Surrogate-model predictions

With ML-estimated hybrid DFT (HSE06), we obtain for an iodine–lithium defect pair (I_O–Li_i) in monoclinic hafnium(IV) oxide in P21/c (remark: shallow levels aren't counted) a transition level (4+/6+) above E_v of 0.25 eV. With ML-estimated hybrid DFT (HSE06), we obtain for a palladium–potassium defect pair (Pd_C–K_i) in 4H-carborundum (remark: shallow levels aren't counted) an acceptor level (1-/0) above E_v of 2.27 eV. Calculations on vacancy-assisted diffusion of substitutional calcium on silicon sites in diamond-cubic elemental silicon in Fd-3m (singly negative) with surrogate DFT (r2SCAN) yield a migration barrier of 2.44 eV. With ML-hybrid DFT (HSE06), we obtain for P on O's site next to Y on Al's site in alpha-Al2O3 in R-3c a binding energy E_b (positive means attraction) for P_O••• + Y_Al× → (P_O-Y_Al)••• of 1.03 eV.